At the ML model of a dielectric-dependent hybrid + SOC level, β-In0.25Ga1.75O3/β-Al0.25In0.25Ga1.5O3 on β-Al0.5Ga1.5O3(010) (remark: this method failed a lab check) shows a ΔEc (second layer relative to the first layer) of 0.23 eV.

At the ML model of a dielectric-dependent hybrid + SOC level, a BaxCa1−xHfO3 (x = 0.5)/SrHfxSn1−xO3 (x = 0.25) heterostructure on SrTiO3(001) (remark: this method failed a lab check) shows a ΔEc (second layer relative to the first layer) of -0.55 eV.

At the ML model of a dielectric-dependent hybrid + SOC level, a PbTiO3/LaxY1−xScO3 (x = 0.5) heterostructure on NdGaO3(001) (remark: this method failed a lab check) shows a ΔEc (second layer relative to the first layer) of 2.92 eV.

According to an ML model of a dielectric-dependent hybrid + SOC, a BiAlO3/SrSnO3 heterostructure on LaAlO3(001) (remark: this method failed a lab check) has a ΔEc (second layer relative to the first layer) of 0.45 eV.

At the ML model of a dielectric-dependent hybrid + SOC level, a CaxPb1−xGeO3 (x = 0.5)/KTaO3 heterostructure on LaAl0.75Lu0.25O3(001) (remark: this method failed a lab check) shows a ΔEc (second layer relative to the first layer) of 1.00 eV.

According to an ML model of a dielectric-dependent hybrid + SOC, a β-AlInxGa1−xO3 (x = 0.5)/β-Al0.75In0.5Ga0.75O3 heterostructure on β-Al1.25In0.25Ga0.5O3(001) (remark: this method failed a lab check) has a ΔEc (second layer relative to the first layer) of -0.07 eV.

At the ML model of a dielectric-dependent hybrid + SOC level, a SrZrxSn1−xO3 (x = 0.25)/CaSnO3 heterostructure on PbHfO3(001) (remark: this method failed a lab check) shows a ΔEc (second layer relative to the first layer) of -0.99 eV.

At the ML model of a dielectric-dependent hybrid + SOC level, PbTiO3/BaZr0.5Sn0.5O3 on KTa0.5Sb0.5O3(001) (remark: this method failed a lab check) shows a ΔEc (second layer relative to the first layer) of 2.82 eV.

At the ML model of a dielectric-dependent hybrid + SOC level, CaSn0.5Ti0.5O3/YScO3 on SrTiO3(001) (remark: this method failed a lab check) shows a ΔEc (second layer relative to the first layer) of 2.02 eV.

At the ML model of a dielectric-dependent hybrid + SOC level, AgSbO3/AgTaO3 on K0.5Ag0.5TaO3(001) (remark: this method failed a lab check) shows a ΔEc (second layer relative to the first layer) of 2.23 eV.

At the ML model of a dielectric-dependent hybrid + SOC level, a KNbO3/AgTaxSb1−xO3 (x = 0.75) heterostructure on SrTiO3(001) (remark: this method failed a lab check) shows a ΔEc (second layer relative to the first layer) of 0.93 eV.

According to an ML model of a dielectric-dependent hybrid + SOC, a PbSnO3/La0.5Bi0.5Al0.25Sc0.75O3 heterostructure on KTaO3(001) (remark: this method failed a lab check) has a ΔEc (second layer relative to the first layer) of 0.91 eV.

At the ML model of a dielectric-dependent hybrid + SOC level, a β-AlGaO3/β-Al0.25In0.25Ga1.5O3 heterostructure on β-Al1.5Ga0.5O3(−201) (remark: this method failed a lab check) shows a ΔEc (second layer relative to the first layer) of -0.89 eV.

At the ML model of a dielectric-dependent hybrid + SOC level, a Sr0.5Pb0.5Zr0.25Ti0.75O3/KTaO3 heterostructure on PbSn0.5Ti0.5O3(001) (remark: this method failed a lab check) shows a ΔEc (second layer relative to the first layer) of 0.04 eV.

According to an ML model of a dielectric-dependent hybrid + SOC, PbZr0.25Ge0.75O3/KTa0.5Nb0.5O3 on GdScO3(001) (remark: this method failed a lab check) has a ΔEc (second layer relative to the first layer) of -0.57 eV.

At the ML model of a dielectric-dependent hybrid + SOC level, a β-Al1.25In0.5Ga0.25O3/β-(InxGa1−x)2O3 (x = 0.25) heterostructure on β-Ga2O3(001) (remark: this method failed a lab check) shows a ΔEc (second layer relative to the first layer) of -0.75 eV.

At the ML model of a dielectric-dependent hybrid + SOC level, a PbZrxTi1−xO3 (x = 0.25)/Ba0.5Pb0.5Hf0.25Ti0.75O3 heterostructure on LSAT(001) (remark: this method failed a lab check) shows a ΔEc (second layer relative to the first layer) of -0.05 eV.

According to an ML model of a dielectric-dependent hybrid + SOC, a LaAlO3/KNbxSb1−xO3 (x = 0.25) heterostructure on CaTi0.75Ge0.25O3(001) (remark: this method failed a lab check) has a ΔEc (second layer relative to the first layer) of -2.29 eV.

According to an ML model of a dielectric-dependent hybrid + SOC, a β-Al1.25In0.5Ga0.25O3/β-(AlxGa1−x)2O3 (x = 0.25) heterostructure on β-Al1.5In0.5O3(−201) (remark: this method failed a lab check) has a ΔEc (second layer relative to the first layer) of -0.32 eV.

According to an ML model of a dielectric-dependent hybrid + SOC, KTa0.5Sb0.5O3/LaScO3 on Ba0.5Sr0.5TiO3(001) (remark: this method failed a lab check) has a ΔEc (second layer relative to the first layer) of 1.61 eV.

According to an ML model of a dielectric-dependent hybrid + SOC, a β-(InxGa1−x)2O3 (x = 0.125)/β-AlInxGa1−xO3 (x = 0.5) heterostructure on β-Al0.5Ga1.5O3(−201) (remark: this method failed a lab check) has a ΔEc (second layer relative to the first layer) of 0.30 eV.

At the ML model of a dielectric-dependent hybrid + SOC level, a KTaxNb1−xO3 (x = 0.5)/CaSnO3 heterostructure on K0.5Ag0.5TaO3(001) (remark: this method failed a lab check) shows a ΔEc (second layer relative to the first layer) of 0.93 eV.

According to an ML model of a dielectric-dependent hybrid + SOC, a β-(InxGa1−x)2O3 (x = 0.125)/β-(AlxIn1−x)2O3 (x = 0.75) heterostructure on β-Al1.25Ga0.75O3(001) (remark: this method failed a lab check) has a ΔEc (second layer relative to the first layer) of 0.99 eV.

At the ML model of a dielectric-dependent hybrid + SOC level, a LaInxY1−xO3 (x = 0.5)/BaZrxSn1−xO3 (x = 0.5) heterostructure on BaHf0.5Sn0.5O3(001) (remark: this method failed a lab check) shows a ΔEc (second layer relative to the first layer) of -0.08 eV.